compound & space group & system & theory & remark & result \\
\hline
NaLi5Cu4Be5Sn4SiS20 & I-4 & (310) surface & ML-DFT-r2SCAN & - & E_vac − E_VBM 5.25 eV \\
non-crystalline Y–P–O–N (28.9 at.% Y, 10.2 at.% P, 45.1 at.% O and 15.8 at.% N) & - & - & ML-DFT-r2SCAN & a learned potential made the glass & zero-frequency dielectric constant 16.4 \\
amorphous Al61Y30Ti9 oxide & - & - & ML-r2SCAN with HSE06's shift & a learned potential made the glass; this method failed a lab check & estimated Tauc optical gap 4.51 eV \\
In0.8125Al0.1875As0.5P0.5/AlAs1−xSbx (x = 0.625) heterojunction, coherently strained to (001)-oriented GaSb & - & - & ML-HSE06 + spin-orbit coupling & this method failed a lab check & band offset CBM(AlAs0.375Sb0.625) − CBM(In0.8125Al0.1875As0.5P0.5) 0.69 eV \\
In0.25Ga0.75N/In0.125Ga0.875N on AlN(0001) & - & - & ML-HSE06 + spin-orbit coupling & this method failed a lab check & band offset VBM(In0.25Ga0.75N) − VBM(In0.125Ga0.875N) 0.14 eV \\
CaCu4Yb & F-43m, no. 216 & - & ML-DFT-r2SCAN & - & heat of formation -0.19 eV per atom \\
ZnS (110) contacted by Zr2Co & - & - & ML-DFT-r2SCAN & - & γ_int -0.61 J/m^2 \\
amorphous Hf70Al22Nb8 oxynitride with 22% N & - & - & ML-r2SCAN+rVV10 & a learned potential made the glass & ρ 8.29 g cm⁻³ \\
InAs1−xPx (x = 0.8125)/InxGa1−xAs (x = 0.625) heterojunction, coherently strained to (001)-oriented GaAs & - & - & ML-HSE06 + spin-orbit coupling & this method failed a lab check & band offset VBM(InAs0.1875P0.8125) − VBM(In0.625Ga0.375As) -0.37 eV \\
AgNbO3/KxAg1−xTaO3 (x = 0.5) heterojunction, coherently strained to (001)-oriented BaTiO3 & - & - & an ML model of a dielectric-dependent hybrid + spin-orbit coupling & this method failed a lab check & band offset CBM(K0.5Ag0.5TaO3) − CBM(AgNbO3) 0.71 eV \\
SnMgN2 & I-42d, no. 122 & Si replacing N & ML-r2SCAN with HSE06 band edges & further charges may be stable & donor level (+1/0) above Ev 1.50 eV \\
non-crystalline Al28.2Ta8.4O63.4 & - & - & an ML model of a learned potential & - & ρ 4.46 g cm⁻³ \\